A fitted model's guesses for known or invented materials (not first-principles results).

SrMn4O8 (C2/m) was studied in ML-r2SCAN+U, where its upper limit of the phonon spectrum equals 678 1/cm. MgInCu14Pd13 (Pnma) was studied in ML-r2SCAN meta-GGA, where its elastic constant C44 equals 81.7 GPa. Within ML-r2SCAN meta-GGA, CaZn2Rh3 (P6/mmm) is found to have an interband imaginary permittivity ε″ at 3 eV of 8.2. KAuBr6 (P-1) was studied in ML-r2SCAN+SOC, where its valence-band spin-splitting strength α_v equals 0.0000 eV Å.